Properties predicted by machine learning for materials that may not exist (not calculations)

an ML model of a dielectric-dependent hybrid with spin–orbit coupling run on β-Al1.25Ga0.75O3/β-Al0.75Ga1.25O3 on β-AlGaO3(001) (remark: this method failed a lab check) finished: valence band offset of the first layer with respect to the second layer = -0.14 eV
an ML model of a dielectric-dependent hybrid with spin–orbit coupling run on junction between Ba₀.₅Sr₀.₅Zr₀.₂₅Sn₀.₇₅O₃ and LaGa₀.₇₅Sc₀.₂₅O₃, pseudomorphic on KTa₀.₅Nb₀.₅O₃(001) (remark: this method failed a lab check) finished: valence band offset of the first layer with respect to the second layer = -0.62 eV
an ML model of a dielectric-dependent hybrid with spin–orbit coupling run on junction between BiScO₃ and BaZr₀.₂₅Sn₀.₇₅O₃, pseudomorphic on PbSnO₃(001) (remark: this method failed a lab check) finished: valence band offset of the first layer with respect to the second layer = 1.21 eV
an ML model of a dielectric-dependent hybrid with spin–orbit coupling run on junction between Sr₀.₅Pb₀.₅Hf₀.₅Ge₀.₅O₃ and AgNbO₃, pseudomorphic on Sr₀.₅Pb₀.₅Zr₀.₇₅Sn₀.₂₅O₃(001) (remark: this method failed a lab check) finished: valence band offset of the first layer with respect to the second layer = -0.14 eV
an ML model of a dielectric-dependent hybrid with spin–orbit coupling run on junction between PbSnO₃ and BaZr₀.₅Sn₀.₅O₃, pseudomorphic on BiLuO₃(001) (remark: this method failed a lab check) finished: valence band offset of the first layer with respect to the second layer = 0.90 eV
an ML model of a dielectric-dependent hybrid with spin–orbit coupling run on junction between PbZrO₃ and LaScO₃, pseudomorphic on SrZr₀.₇₅Ge₀.₂₅O₃(001) (remark: this method failed a lab check) finished: valence band offset of the first layer with respect to the second layer = 0.84 eV
an ML model of a dielectric-dependent hybrid with spin–orbit coupling run on junction between LaSc₀.₇₅In₀.₂₅O₃ and K₀.₅Ag₀.₅SbO₃, pseudomorphic on K₀.₅Ag₀.₅SbO₃(001) (remark: this method failed a lab check) finished: valence band offset of the first layer with respect to the second layer = -0.41 eV
an ML model of a dielectric-dependent hybrid with spin–orbit coupling run on junction between KNbO₃ and La₀.₅Bi₀.₅Al₀.₂₅Sc₀.₇₅O₃, pseudomorphic on KTaO₃(001) (remark: this method failed a lab check) finished: valence band offset of the first layer with respect to the second layer = -0.73 eV
an ML model of a dielectric-dependent hybrid with spin–orbit coupling run on Ba0.5Sr0.5Zr0.5Sn0.5O3/Ba0.5Pb0.5Zr0.5Hf0.5O3 on Ba0.5Pb0.5Zr0.5Hf0.5O3(001) (remark: this method failed a lab check) finished: valence band offset of the first layer with respect to the second layer = -0.91 eV
an ML model of a dielectric-dependent hybrid with spin–orbit coupling run on junction between LaIn₀.₅Y₀.₅O₃ and LaAl₀.₅Sc₀.₅O₃, pseudomorphic on NaTa₀.₇₅Nb₀.₂₅O₃(001) (remark: this method failed a lab check) finished: valence band offset of the first layer with respect to the second layer = 0.16 eV
an ML model of a dielectric-dependent hybrid with spin–orbit coupling run on junction between PbHf₀.₂₅Ti₀.₇₅O₃ and PbTiO₃, pseudomorphic on LaAlO₃(001) (remark: this method failed a lab check) finished: valence band offset of the first layer with respect to the second layer = -0.04 eV
an ML model of a dielectric-dependent hybrid with spin–orbit coupling run on junction between YbInO₃ and NaSbO₃, pseudomorphic on SrTiO₃(001) (remark: this method failed a lab check) finished: valence band offset of the first layer with respect to the second layer = 1.14 eV